Estimates for ideal, clean interfaces

Task: estimate the ML-predicted r²SCAN+rVV10 result for the Nb(110)/MoSe₂(0001) interface (remark: this method failed a lab check: work of separation).
Answer: work of separation 1.55 J m⁻²

Task: estimate the ML-predicted r²SCAN+rVV10 result for the TaRu(110)/Ta₂N(0001) interface.
Answer: work of separation 5.66 J m⁻²

Task: estimate the ML-predicted r²SCAN+rVV10 result for the TiO(001)/MoSi₂(110) interface.
Answer: work of separation 2.62 J m⁻²

Task: estimate the ML-predicted r²SCAN+rVV10 result for Fm-3m CoSi2(110) on Fm-3m ScAs(100).
Answer: work of separation 1.77 J m⁻²

Task: estimate the ML-predicted r²SCAN+rVV10 result for Pm-3m MgAu(110) on R-3m Bi(01-12).
Answer: work of separation 1.12 J m⁻²

Q: What does ML-predicted r²SCAN+rVV10 give for the PaIr₃(110)/ScGe₂(010) interface?
A: The work of separation is 4.74 J m⁻².

Task: estimate the ML-predicted r²SCAN+rVV10 result for I4/mcm W5Si3(101) on Pm-3m TbZn(110).
Answer: work of separation 3.37 J m⁻²

Task: estimate the ML-predicted r²SCAN+rVV10 result for the MnPd(001)/Ti(10-10) interface.
Answer: work of separation 4.35 J m⁻²

Q: What does ML-predicted r²SCAN+rVV10 give for the fcc Co(110)/RbHoS₂(10-14) interface (remark: this method failed a lab check: work of separation)?
A: The work of separation is 1.45 J m⁻².

Q: What does ML-predicted r²SCAN+rVV10 give for the CuAu(001)/hexagonal CdS(10-10) interface (remark: this method failed a lab check: work of separation)?
A: The work of separation is 1.56 J m⁻².

Q: What does ML-predicted r²SCAN+rVV10 give for the ZnAl₂Se₄(001)/Ca₃WO₆(001) interface?
A: The work of separation is 1.56 J m⁻².

Task: estimate the ML-predicted r²SCAN+rVV10 result for a La(001)/Si₃N₄(10−10) (β-silicon nitride type) stack (remark: this method failed its lab check).
Answer: work of separation 2.24 J m⁻²

Task: estimate the ML-predicted r²SCAN+rVV10 result for I4/mcm W5Si3(101) on Pm-3m YbIn(111).
Answer: work of separation 2.78 J m⁻²

Task: estimate the ML-predicted r²SCAN+rVV10 result for P-6m2 GaSe(0001) on P3121 AlAsO4(0001).
Answer: work of separation 0.29 J m⁻²

Task: estimate the ML-predicted r²SCAN+rVV10 result for a Cu(001)/Ti-terminated 211 MAX-structured Ti₂AlC(0001) stack (remark: this method has passed no lab check, and failed one on pairs that react).
Answer: work of separation 4.39 J m⁻²

Task: estimate the ML-predicted r²SCAN+rVV10 result for P63/mmc Li3P(10-10) on P63/mmc Li3As(10-10).
Answer: work of separation 1.27 J m⁻²

Task: estimate the ML-predicted r²SCAN+rVV10 result for the Ti₃AlC(110)/Ba₃W₂O₉(01-12) interface (remark: this method failed a lab check: work of separation).
Answer: work of separation 1.98 J m⁻²

Task: estimate the ML-predicted r²SCAN+rVV10 result for the Mo(100)/ScPt₃(100) interface.
Answer: work of separation 4.75 J m⁻²

Q: What does ML-predicted r²SCAN+rVV10 give for the Pt(100)/MgCl₂(0001) interface (remark: this method failed a lab check: work of separation)?
A: The work of separation is 0.32 J m⁻².

Task: estimate the ML-predicted r²SCAN+rVV10 result for Pnma Ir2Si(100) on I41/a BaMoO4(112) (remark: this method failed a lab check: work of separation).
Answer: work of separation 1.06 J m⁻²

Task: estimate the ML-predicted r²SCAN+rVV10 result for P42/mnm MgF2(100) on P-3m1 Sm2O2S(01-11).
Answer: work of separation 0.8 J m⁻²

Task: estimate the ML-predicted r²SCAN+rVV10 result for the Er(10-11)/LaCuO₂(01-12) interface (remark: this method failed a lab check: work of separation).
Answer: work of separation 2.07 J m⁻²

Task: estimate the ML-predicted r²SCAN+rVV10 result for the MgGeN₂(010)/Sr₂Si(001) interface.
Answer: work of separation 1.08 J m⁻²

Task: estimate the ML-predicted r²SCAN+rVV10 result for Pm-3m LuMg(111) on P-3m1 HfTe2(0001).
Answer: work of separation 1.41 J m⁻²

Task: estimate the ML-predicted r²SCAN+rVV10 result for P4/mmm FePd(101) on P3121 IrGe4(0001).
Answer: work of separation 2.72 J m⁻²

Q: What does ML-predicted r²SCAN+rVV10 give for the ZnAl₂O₄(110)/perovskite CaSnO₃(100) interface?
A: The work of separation is 3.22 J m⁻².

Task: estimate the ML-predicted r²SCAN+rVV10 result for the NbIr₃(100)/Mo₃Ge(100) interface.
Answer: work of separation 4.75 J m⁻²

Q: What does ML-predicted r²SCAN+rVV10 give for Pnma PtGe(101) on Fm-3m Co2FeAl(110)?
A: The work of separation is 3.24 J m⁻².

Task: estimate the ML-predicted r²SCAN+rVV10 result for the CuS₂(110)/NdScO₃(100) interface (remark: this method failed a lab check: work of separation).
Answer: work of separation 1.27 J m⁻²

Q: What does ML-predicted r²SCAN+rVV10 give for NiAl(110) on Ta-ended TaN(0001) (tungsten carbide structure) (remark: this method has passed no lab check, and failed one on pairs that react)?
A: The work of separation is 4.71 J m⁻².

Q: What does ML-predicted r²SCAN+rVV10 give for CoAl(110) on HfSi2(101) (C49 structure) (remark: this method has passed no lab check, and failed one on pairs that react)?
A: The work of separation is 3.18 J m⁻².

Q: What does ML-predicted r²SCAN+rVV10 give for P63/mmc PdTe(10-10) on P63/mmc InGaO3(0001) (remark: this method failed a lab check: work of separation)?
A: The work of separation is 0.62 J m⁻².